Output of a DFT surrogate for materials that may not exist (not calculations)

Formula	Symmetry	Theory	Interband ε2 (0.5 eV)
intermetallic Zr$_{3}$Ga$_{4}$PdRh	P$\bar{6}$	ML-r2SCAN	44.7
ZrSi$_{4}$Zn$_{4}$	I4/mmm	ML-r2SCAN	53
intermetallic HfFeKAl	F$\bar{4}$3m	ML-r2SCAN	37.8
intermetallic Y$_{2}$Zn$_{5}$Al	Cmcm	ML-r2SCAN	85
intermetallic NiIr$_{8}$PtW$_{6}$	Imm2	ML-r2SCAN	96
Ba4Pd3In	Cmm2	ML-r2SCAN	44.1
CsIr2Ge2	I4/mmm	ML-r2SCAN	5.8
tantalum manganese silicide TaMnSi$_{4}$	P6/mmm	ML-r2SCAN	31.3
intermetallic Ca$_{5}$Pd$_{2}$Au$_{2}$	Cmce	ML-r2SCAN+rVV10	66
Y2AuAl	P4/mmm	ML-r2SCAN	27.6
Mg4Zn2Si	R-3m	ML-r2SCAN	61
erbium lutetium carbide Er$_{2}$LuC$_{2}$	R$\bar{3}$m	ML-r2SCAN	7.3
Al4Sn	C2/m	ML-r2SCAN	186
Y$_{6}$Sb$_{5}$Te	C2/m	ML-r2SCAN+rVV10	0.52
intermetallic Ca$_{2}$La$_{2}$RuAu$_{2}$	C2/m	ML-r2SCAN	54
Y2Ag9Ge	P4/mmm	ML-r2SCAN	88
CaYCo$_{3}$Te$_{3}$Rh	P$\bar{3}$1m	ML-r2SCAN	13.1
intermetallic Nb$_{6}$CrGa$_{2}$	P$\bar{6}$2m	ML-r2SCAN	84
barium rhodium carbide BaRh$_{12}$C$_{6}$	R$\bar{3}$m	ML-r2SCAN	69
CoIrSn4	P4/mmm	ML-r2SCAN	49
Y4AgAu2	R-3m	ML-r2SCAN	76
Zr$_{21}$Ni$_{28}$Hg$_{2}$Ge$_{28}$Pd	Immm	ML-r2SCAN	44.4
lanthanum iridium zinc antimonide La$_{2}$Ir$_{4}$ZnSb$_{3}$	P$\bar{4}$m2	ML-r2SCAN	38.5
Nb$_{2}$CS	P4/mmm	ML-r2SCAN	58
intermetallic MgMn$_{4}$Sn	Cmce	ML-r2SCAN	65
intermetallic AlNb$_{4}$Ru$_{5}$	P4/mmm	ML-r2SCAN	81
intermetallic Sc$_{2}$MgIr$_{2}$	Immm	ML-r2SCAN	40.1
barium gold copper silicide BaAuCuSi$_{2}$	I$\bar{4}$m2	ML-r2SCAN	24.2
Sr2Au4BiSb3	P-4m2	ML-r2SCAN+rVV10	47
intermetallic Ni$_{2}$GaPd	P4/mmm	ML-r2SCAN	34.5
intermetallic Mn$_{18}$Co$_{3}$Ir$_{3}$Au$_{8}$	F$\bar{4}$3m	ML-r2SCAN	62
La$_{6}$Ta$_{3}$Si$_{4}$C$_{2}$	R$\bar{3}$c	ML-r2SCAN	40.2